Approximate values from a learned model for possibly hypothetical materials

We ran ML-r2SCAN+rVV10 with HSE06 band edges on tetragonal AgInS2(101) with a W(100) (Im-3m) overlayer (remark: this method failed a lab check) and found that its ΦBn is 0.2 eV.

We ran ML-r2SCAN+rVV10 with HSE06 band edges on rhombohedral BaSnF6(10-10) with a tetragonal CoPt(001) overlayer (remark: this method failed a lab check) and found that its ΦBn is 1.2 eV.

We ran ML-r2SCAN+rVV10 with HSE06 band edges on monoclinic HfO2(10-1) with a hexagonal RhTe(10-11) overlayer (remark: this method failed a lab check) and found that its ΦBn is 2.6 eV.

We ran ML-r2SCAN+rVV10 with HSE06 band edges on cubic ScPtSb(110) with an orthorhombic HfSi2(010) overlayer (remark: this method failed a lab check) and found that its ΦBn is 0.8 eV.

When cubic RuS2(100) with a cubic Au(111) overlayer is calculated with ML-r2SCAN+rVV10 with HSE06 band edges (remark: this method failed a lab check), the ΦBn is 0.3 eV.

When monoclinic Bi2Se3O10(110) with a cubic Ir(110) overlayer is calculated with ML-r2SCAN+rVV10 with HSE06 band edges (remark: this method failed a lab check), the ΦBn is 1.9 eV.

When orthorhombic CaNb2O6(100) with a cubic FeCo(110) overlayer is calculated with ML-r2SCAN+rVV10 with HSE06 band edges (remark: this method failed a lab check), the ΦBn is 2.5 eV.

We ran ML-r2SCAN+rVV10 with HSE06 band edges on R-3m Ti8C5(0001) on F-43m SiGe(110) (remark: this method failed a lab check) and found that its ΦBn is 0.6 eV.

When orthorhombic CaPtO3(110) with a cubic Au(111) overlayer is calculated with ML-r2SCAN+rVV10 with HSE06 band edges (remark: this method failed a lab check), the ΦBn is 2.1 eV.

When I41md NbP(001) on F-43m SiC(110) is calculated with ML-r2SCAN+rVV10 with HSE06 band edges (remark: this method failed a lab check), the ΦBn is 0.7 eV.

When cubic Be2C(111) with a cubic TaN(100) overlayer, coincidence cell 2 is calculated with ML-r2SCAN+rVV10 with HSE06 band edges (remark: this method failed a lab check), the ΦBn is 1.0 eV.

When monoclinic Ca3WO6(001) with a rhombohedral Ti5Al2C3(0001) overlayer is calculated with ML-r2SCAN+rVV10 with HSE06 band edges (remark: this method failed a lab check), the ΦBn is 0.4 eV.

When cubic GaSb(110) with a cubic YSe(100) overlayer, coincidence cell 2 is calculated with ML-r2SCAN+rVV10 with HSE06 band edges (remark: this method failed a lab check), the ΦBn is 0.7 eV.

When orthorhombic Zn2SnO4(010) [spinel (110)] with a cubic ScAl3(100) overlayer is calculated with ML-r2SCAN+rVV10 with HSE06 band edges (remark: this method failed a lab check), the ΦBn is -0.1 eV.

We ran ML-r2SCAN+rVV10 with HSE06 band edges on rhombohedral CaCN2(01-12) with a cubic Co(100) overlayer (remark: this method failed a lab check) and found that its ΦBn is 2.3 eV.

When tetragonal BiOF(001) with an orthorhombic MoGe2(100) overlayer is calculated with ML-r2SCAN+rVV10 with HSE06 band edges (remark: this method failed a lab check), the ΦBn is 0.5 eV.

When cubic SrF2(111) with a hexagonal TaS2(0001) overlayer is calculated with ML-r2SCAN+rVV10 with HSE06 band edges (remark: this method failed a lab check), the ΦBn is 5.5 eV.

We ran ML-r2SCAN+rVV10 with HSE06 band edges on Fm-3m Ag(111) on Fm-3m NaH(100) (remark: this method failed a lab check) and found that its ΦBn is 2.1 eV.

When cubic MgSe(100) with a hexagonal NbSi2(0001) overlayer is calculated with ML-r2SCAN+rVV10 with HSE06 band edges (remark: this method failed a lab check), the ΦBn is 0.6 eV.

We ran ML-r2SCAN+rVV10 with HSE06 band edges on Cmcm ScSi(001) on Fm-3m LiBr(100) (remark: this method failed a lab check) and found that its ΦBn is 2.3 eV.

When P4/mmm MnIr(110) on P63mc GaN(10-10) is calculated with ML-r2SCAN+rVV10 with HSE06 band edges (remark: this method failed a lab check), the ΦBn is 1.4 eV.

When SiO2(100) (I-42d) with an orthorhombic ZrPtGe(100) overlayer is calculated with ML-r2SCAN+rVV10 with HSE06 band edges (remark: this method failed a lab check), the ΦBn is 2.7 eV.

When cubic PbSe(111) with a cubic Ir(111) overlayer, coincidence cell 4 is calculated with ML-r2SCAN+rVV10 with HSE06 band edges (remark: this method failed a lab check), the ΦBn is 0.1 eV.

We ran ML-r2SCAN+rVV10 with HSE06 band edges on Pm-3m Ti3AlN(100) on Fm-3m BaTe(100) (remark: this method failed a lab check) and found that its ΦBn is 0.2 eV.